formula & symmetry & case & functional & remark & result \\
\hline
a-Sr$_{0.53}$Ti$_{0.39}$Ta$_{0.08}$O$_{1.51}$ & - & - & ML-r²SCAN with HSE06's shift & a learned potential made the glass; this method failed a lab check & estimated Tauc band gap 4.74 eV \\
amorphous SiO$_{2}$/HfO$_{2}$ interface modified by an oxide layer of 75 at.% V and 25 at.% W on a cation basis & - & - & ML-DFT-r2SCAN & a learned potential made the glass; this method failed a lab check; the HfO2 is largely crystalline & threshold voltage shift -0.221 V \\
crystalline PtC/a-ZrO$_{2}$ interface & - & - & ML-DFT-r2SCAN & a learned potential made the glass; this method failed a lab check & effective work function (EWF) 4.56 eV \\
PtAl$_{2}$/ZnSe (110) Schottky junction & - & - & ML-DFT-r2SCAN & - & γ$_{int}$ 0.86 J m-2 \\
monoclinic Pt$_{2}$LaSr$_{3}$ & C2/m & (001) surface plane & ML-DFT-r2SCAN & - & surface energy per unit area 0.36 J m-2 \\
interface between Co (0001) and N-terminated Ti$_{3}$AlN (111) & - & - & ML-r²SCAN+rVV10 & this method failed a lab check & separation work 3.96 J m-2 \\
orthorhombic MgCs$_{2}$Cl$_{4}$ & Pnma & - & ML-r²SCAN+rVV10 & without LO-TO splitting & top zone-centre optical mode 408 1/cm \\
MgMoO4 & C2/m & Nb on Mo's site & ML-DD-RSH-CAM & further charges may be stable & acceptor level (0/-1) above E$_{v}$ 3.15 eV \\
trigonal WAgAsO$_{6}$ & P-31c & (0001) surface plane & ML-DFT-r2SCAN & - & surface energy per unit area 0.28 J m-2 \\
tetragonal ZnPtNi$_{2}$ & I-4m2 & (100) surface plane & an ML model of the study of adsorption in HSE06+D4 (starting from r²SCAN's structures) & - & energy of adsorption of hydrogen from D4-corrected HSE06 -0.78 eV \\
bilayer CrCu2Te4 & - & - & ML-r²SCAN+rVV10 & this method failed a lab check & work of adhesion (W$_{ad}$) 0.394 J m-2 \\
monoclinic ZnIrTi & Cm & - & ML-DFT-r2SCAN & - & formation energy -0.68 eV per atom \\